These calculated values have been blurred a little, so none is exact

We ran approximate hybrid DFT (HSE06) on Hf on In's site next to Zr on In's site in bixbyite In2O3 [Ia-3] and found that its binding energy of the complex (energy released on pairing) for (Hf$_{In}$-Zr$_{In}$)$^{••}$ from Hf$_{In}^{•}$ + Zr$_{In}^{•}$ is -0.24 eV.
When Mg on Si's site next to interstitial F in alpha-quartz SiO2 [P3221] is calculated with approximate hybrid DFT (HSE06) (remark: Mg_Si–F_i(0) can rearrange into a lower defect; Mg_Si–F_i can rearrange into a lower defect; the host may rearrange around Mg_Si(0); F_i can rearrange into a lower defect), the binding energy of the complex (energy released on pairing) for (Mg$_{Si}$-F$_{i}$)$^{×}$ from Mg$_{Si}^{×}$ + F$_{i}^{×}$ is 1.65 eV.
When a defect pair of a tin substitutional and interstitial silicon (Sn$_{Si}$–Si$_{i}$) in c-silicon is calculated with approximate hybrid DFT (HSE06), the binding energy of the complex (energy released on pairing) for (Sn$_{Si}$-Si$_{i}$)$^{••}$ from Sn$_{Si}^{×}$ + Si$_{i}^{••}$ is 0.03 eV.
We ran approximate hybrid DFT (HSE06) on a defect pair of magnesium at the hafnium position and tin at the hafnium position (MgHf–SnHf) in monoclinic hafnium oxide [P2$_{1}$/c] and found that its binding energy of the complex (energy released on pairing) for (Mg$_{Hf}$-Sn$_{Hf}$)′′ from Mg$_{Hf}$′′ + Sn$_{Hf}^{×}$ is -0.57 eV.
We ran approximate hybrid DFT (HSE06) on a defect pair of fluorine at the oxygen position and a vacant oxygen site (FO–VO) in m-zirconia and found that its binding energy of the complex (energy released on pairing) for (F$_{O}$-Va$_{O}$)$^{×}$ from F$_{O}^{•}$ + Va$_{O}$′ is 0.04 eV.
When a defect pair of yttrium at the zirconium position and an interstitial hydrogen atom (Y$_{Zr}$–H$_{i}$) in HZO [Pc] (ordered alloy structure) is calculated with approximate hybrid DFT (HSE06), the binding energy of the complex (energy released on pairing) for (Y$_{Zr}$-H$_{i}$)$^{×}$ from Y$_{Zr}$′ + H$_{i}^{•}$ is 0.2 eV.
When a defect pair of fluorine at the nitrogen position and an interstitial fluorine atom (F$_{N}$–F$_{i}$) in wurtzite gallium nitride [P6$_{3}$mc] is calculated with approximate hybrid DFT (HSE06) (remark: F_i can rearrange into a lower defect), the binding energy of the complex (energy released on pairing) for neutral defects is 4.31 eV.
We ran approximate hybrid DFT (HSE06) on a defect pair of zirconium at the aluminum position and zirconium at the aluminum position (ZrAl–ZrAl) in sapphire (alumina) and found that its binding energy of the complex (energy released on pairing) for (Zr$_{Al}$-Zr$_{Al}$)′ from Zr$_{Al}$′ + Zr$_{Al}^{×}$ is 2.2 eV.
We ran approximate hybrid DFT (HSE06) on Hf on In's site next to W on In's site in InGaZnO4 [P2/m] (an ordered alloy) and found that its binding energy of the complex (energy released on pairing) for (Hf$_{In}$-W$_{In}$)$^{•••}$ from Hf$_{In}^{•}$ + W$_{In}^{••}$ is -0.37 eV.
When a defect pair of chlorine at the carbon position and vanadium at the silicon position in 4H-silicon carbide is calculated with approximate hybrid DFT (HSE06), the binding energy of the complex (energy released on pairing) for (Cl$_{C}$-vanadium$_{Si}$)$^{•}$ from Cl$_{C}^{••}$ + vanadium$_{Si}$′ is 2.31 eV.
We ran approximate hybrid DFT (HSE06) on a defect pair of lithium at the aluminum position and zinc at the aluminum position (LiAl–ZnAl) in 2H-aluminum nitride and found that its binding energy of the complex (energy released on pairing) for (Li$_{Al}$-Zn$_{Al}$)$^{×}$ from Li$_{Al}^{×}$ + Zn$_{Al}^{×}$ is 0.6 eV.
When a defect pair of a vacant scandium site and an interstitial hydrogen atom (Va$_{Sc}$–H$_{i}$) in C-type scandium oxide is calculated with approximate hybrid DFT (HSE06), the binding energy of the complex (energy released on pairing) for Fermi level at the conduction band minimum is -0.34 eV.
When a defect pair of aluminum at the titanium position and niobium at the titanium position (AlTi–NbTi) in rutile titanium dioxide [P4$_{2}$/mnm] is calculated with approximate hybrid DFT (HSE06) (remark: sensitive to the host's soft mode), the binding energy of the complex (energy released on pairing) for neutral defects is 3 eV.
When an oxygen divacancy (VO–VO) in β-gallium oxide is calculated with approximate hybrid DFT (HSE06) (remark: v_O–v_O(+4) has rearranged away from the named sites), the binding energy of the complex (energy released on pairing) for Fermi level at the host's own trapped hole's level is -0.97 eV.
We ran approximate hybrid DFT (HSE06) on a defect pair of copper at the zinc position and tin at the zinc position (CuZn–SnZn) in zincite (zinc oxide) and found that its binding energy of the complex (energy released on pairing) for Fermi level in the middle of the gap is 0.38 eV.
When Al on Si's site next to Ti on Hf's site in HfSiO4 [I41/amd] is calculated with approximate hybrid DFT (HSE06), the binding energy of the complex (energy released on pairing) for (Al$_{Si}$-Ti$_{Hf}$)′′ from Al$_{Si}$′ + Ti$_{Hf}$′ is -0.4 eV.
When Al on B's site next to B on N's site in h-BN [P63/mmc] is calculated with approximate hybrid DFT (HSE06), the binding energy of the complex (energy released on pairing) for (Al$_{B}$-B$_{N}$)′ from Al$_{B}^{×}$ + B$_{N}$′ is 0.63 eV.
When the carbon–vacancy pair (CGe–VGe) in diamond-cubic germanium is calculated with approximate hybrid DFT (HSE06), the binding energy of the complex (energy released on pairing) for (C$_{Ge}$-Va$_{Ge}$)′′′ from C$_{Ge}^{×}$ + Va$_{Ge}$′′′ is 0.3 eV.
When a defect pair of indium at the gallium position and silicon at the arsenic position (InGa–SiAs) in zinc-blende gallium arsenide [F$\bar{4}$3m] is calculated with approximate hybrid DFT (HSE06) (remark: In_Ga–Si_As(0) may not be converged), the binding energy of the complex (energy released on pairing) for Fermi level at the valence band maximum is -0.17 eV.
We ran approximate hybrid DFT (HSE06) on Si on Al's site next to Sr on La's site in rhombohedral LaAlO3 [R-3c] and found that its binding energy of the complex (energy released on pairing) for (Si$_{Al}$-Sr$_{La}$)$^{•}$ from Si$_{Al}^{•}$ + Sr$_{La}^{×}$ is 0.53 eV.
When B on C's site next to O on C's site in C [Fd-3m] is calculated with approximate hybrid DFT (HSE06), the binding energy of the complex (energy released on pairing) for (B$_{C}$-O$_{C}$)′′ from B$_{C}$′ + O$_{C}$′ is 0.59 eV.